# Estimates from a network trained on simulations

AgY2SeS3 (space group R-3m) by ML-r²SCAN+rVV10 => root-mean-square Fermi velocity 2.88 ×10⁵ m/s
NiRu3 (space group Pmmn) by ML-r2SCAN => root-mean-square Fermi velocity 3.00 ×10⁵ m/s
Ca2Ag3Si4 (space group C2/m) by ML-r2SCAN => root-mean-square Fermi velocity 6.38 ×10⁵ m/s
BaAuAl4Ge2 (space group R-3m) by ML-r2SCAN => root-mean-square Fermi velocity 6.82 ×10⁵ m/s
Pr6Sc6Zn5Ga2Au (space group F-43m) by ML-r2SCAN => root-mean-square Fermi velocity 1.67 ×10⁵ m/s
BaMg2Al6 (space group P6/mmm) by ML-r2SCAN => root-mean-square Fermi velocity 8.5 ×10⁵ m/s
YAg2In3 (space group Immm) by ML-r2SCAN => root-mean-square Fermi velocity 6.49 ×10⁵ m/s
MgAlZnPt (space group P3m1) by ML-r2SCAN => root-mean-square Fermi velocity 10.9 ×10⁵ m/s